Machine-learning estimates, not calculations

Crystal  Space group  System  Theory  Remark  Result
alpha-quartz silicon dioxide  -  vacancy-tin pair (V(Si)–Sn(Si))  ML-estimated HSE06  shallow levels aren't counted  (-/2-) defect level above the top of the valence band 4.95 eV
orthorhombic yttrium trifluoride  -  migration of the arsenic interstitial, q = +5  ML-r2SCAN  -  migration barrier 2.12 eV
θ-aluminum oxide  C2/m, no. 12  hafnium-carbon pair (Hf(Al)–C(Al))  ML-HSE06  shallow levels aren't counted  (2-/3-) defect level above the top of the valence band 6.24 eV
3C-silicon carbide  -  fluorine-vacancy pair (F(i)–V(Si))  surrogate HSE06  -  complex binding energy for Fermi level at the conduction band minimum (positive if bound) 1.77 eV
silicon-I  -  manganese-tin pair (Mn(i)–Sn(Si))  surrogate HSE06  -  complex binding energy for (Sn(Si)–Mn(i)) (q = +2) formed from Sn(Si) (q = 0) + Mn(i) (q = +2) (positive if bound) 0.1 eV
bixbyite indium(III) oxide  Ia-3, no. 206  titanium-arsenic pair (Ti(In)–As(O))  ML-estimated HSE06  shallow levels aren't counted  (2+/0) defect level above the top of the valence band 1.69 eV
rutile titania  -  migration of the antimony interstitial, q = +1  estimated r2SCAN  -  migration barrier 1.11 eV
2H-tungsten diselenide  -  sulfur-nitrogen pair (S(Se)–N(Se))  ML-predicted HSE06  shallow levels aren't counted  (0/-) defect level above the top of the valence band 0.3 eV
zinc-blende ZnTe  -  migration of the silicon interstitial, q = +2  estimated r2SCAN  -  migration barrier 0.7 eV
hafnia  Pca2_1, no. 29  tungsten-lutetium pair (W(Hf)–Lu(Hf))  ML-HSE06  shallow levels aren't counted  (4-/5-) defect level above the top of the valence band 5.52 eV
MgO  Fm-3m  Al on Mg's site next to I on O's site  ML-HSE06  shallow levels aren't counted  (4+/2+) defect level below the bottom of the conduction band 6.53 eV
diamond-cubic germanium  -  palladium-arsenic pair (Pd(Ge)–As(Ge))  ML-estimated HSE06  -  complex binding energy for (As(Ge)–Pd(Ge)) (q = +1) formed from As(Ge) (q = +1) + Pd(Ge) (q = 0) (positive if bound) 0.41 eV
WC-type tantalum mononitride  -  migration of the C(Ta)–V(Ta) pair  ML-predicted r2SCAN  -  migration barrier 3.23 eV
monoclinic zirconium dioxide  -  migration of the cobalt interstitial, q = +3  surrogate HSE06  -  migration barrier 3.29 eV
wurtzite GaN  P63mc  I on N's site next to interstitial Mn  surrogate HSE06  -  complex binding energy for (I(N)–Mn(i)) (q = +2) formed from I(N) (q = +2) + Mn(i) (q = 0) (positive if bound) 0.04 eV
beta-Si3N4  P63/m  Ag on Si's site next to B on Si's site  ML-HSE06  shallow levels aren't counted  (+/0) defect level above the top of the valence band 0.04 eV
zinc-blende indium(III) phosphide  -  migration of the sulfur interstitial, q = +2  estimated r2SCAN  -  migration barrier 1.29 eV
ZnO  P63mc  Sn migration by the interstitial mechanism, wurtzite, charge 0  ML-r2SCAN  -  migration barrier 0.97 eV
bcc tantalum metal  -  migration of the fluorine interstitial  ML-r2SCAN  -  migration barrier 0.8 eV
2H-tungsten disulphide  -  magnesium-fluorine pair (Mg(W)–F(S))  ML-predicted HSE06  shallow levels aren't counted  (-/2-) defect level above the top of the valence band 0.84 eV
rhombohedral yttrium oxyfluoride  -  migration of the gold interstitial, q = -1  ML-r2SCAN  -  migration barrier 1.41 eV
zinc-blende SiGe  -  bismuth-boron pair (Bi(Ge)–B(Ge)), ordered alloy phase  ML-estimated HSE06  -  complex binding energy for (B(Ge)–Bi(Ge)) (q = 0) formed from B(Ge) (q = -1) + Bi(Ge) (q = +1) (positive if bound) 0.37 eV
Si2N2O  Cmc21  Cl on N's site next to interstitial C  surrogate HSE06  shallow levels aren't counted  (2+/+) defect level above the top of the valence band 1.98 eV
zinc-blende GaP  F-43m  Fe on Ga's site next to interstitial K  surrogate HSE06  shallow levels aren't counted  (+/0) defect level above the top of the valence band 0.43 eV
cubic gallium(III) arsenide  -  lithium-silicon pair (Li(i)–Si(As))  estimated HSE06  -  complex binding energy for (Si(As)–Li(i)) (q = 0) formed from Si(As) (q = -1) + Li(i) (q = +1) (positive if bound) 0.37 eV
InGaZnO4  P2/m  Cd on In's site next to Sn on In's site, an ordered alloy  ML-HSE06  -  complex binding energy for (Cd(In)–Sn(In)) (q = +1) formed from Cd(In) (q = 0) + Sn(In) (q = +1) (positive if bound) 0.06 eV
alpha-quartz GeO2  P3121  B on Ge's site next to S on O's site  surrogate HSE06  shallow levels aren't counted  (0/-) defect level above the top of the valence band 2.99 eV
zirconium orthosilicate  I4_1/amd, no. 141  iron-boron pair (Fe(Zr)–B(Zr))  estimated HSE06  -  complex binding energy for Fermi level at the valence band maximum (positive if bound) -0.16 eV
wurtzite aluminum nitride  -  scandium-manganese pair (Sc(Al)–Mn(Al))  ML-HSE06  -  complex binding energy for neutral defects (positive if bound) 0.12 eV
cuprite copper(I) oxide  -  migration of the gallium interstitial, q = +1  ML-predicted r2SCAN  -  migration barrier 0.52 eV
zinc-blende AlAs  F-43m  Ta on Al's site next to a vacancy of As  surrogate HSE06  -  complex binding energy for (Ta(Al)–V(As)) (q = -1) formed from Ta(Al) (q = 0) + V(As) (q = -1) (positive if bound) 1.33 eV
bixbyite yttria  -  calcium-carbon pair (Ca(Y)–C(O))  surrogate HSE06  shallow levels aren't counted  (+/0) defect level above the top of the valence band 3.37 eV